# A fitted model's guesses for known or invented materials (not calculations)

## Cd3Be2O5 (P21/c, No. 14)
ML-HSE06 results
high-frequency relative permittivity: 4.0

## Ba(110) on ZnO(10−10) (wurtzite structure)
ML-r2SCAN+rVV10 results
remark: this method failed a lab check
work of interfacial separation per unit area: 1.6 J/m2

## Mg6Ru2WN7 (Cmcm, No. 63)
ML-r2SCAN results
formation energy from the elements: -0.7 eV atom⁻¹

## C4H8ClN3O (P21/c, No. 14)
ML-r2SCAN+rVV10 results
hole eff. mass: 7 mₑ

## LuScPd (I41/amd, No. 141)
ML-r2SCAN results
formation energy from the elements: -0.6 eV atom⁻¹

## Fr5Am2S4HCl8 (Immm, No. 71)
ML-HSE06 results
estimated energy gap: 1.7 eV

## sodium sulphite (P-3, No. 147)
ML-DD-RSH-CAM results
estimated energy gap: 9.1 eV

## Li8ZrO3N2 (I-4m2, No. 119)
ML-r2SCAN results
modulus of rigidity (G): 69 GPa

## amorphous Si57Sc30B13 oxynitride with 54% N
ML-r2SCAN+rVV10 results
remark: a learned potential made the glass
E: 139 GPa

## AgCdAlTeSe2 (C2221), Al and Ag on each other's sites, charge: 0
ML-r2SCAN results
antisite pair formation energy (nearby sites): 1.0 eV

## CaP3I4 (P21/c, No. 14)
ML-r2SCAN+rVV10 results
compression modulus: 12 GPa

## Ca2MnTiO6 (I4/m)
ML-HSE06 results
high-frequency relative permittivity: 5.6

## Bi2Se2S (R3m, No. 160), Pb_Bi defect
ML-r2SCAN+rVV10 with HSE06 band edges results
remark: further charges may be stable
(−1/0) level relative to the valence band maximum: 0.0 eV

## BaRh2Ta9(021) slab (C2/c, No. 15)
ML-r2SCAN results
surface formation energy: 1.9 J/m2

## CaBeGe(0001) slab (P63/mmc, No. 194)
ML-r2SCAN results
electron work function: 1.7 eV

## Cs4GeS4 (P42/nmc, No. 137)
ML-r2SCAN+rVV10 results
hole eff. mass: 4 mₑ